{"compound": "Sr2Ga2MgMnO8", "space_group": "C2", "method": "ML-HSE06", "predicted electronic band gap [eV]": 3.78}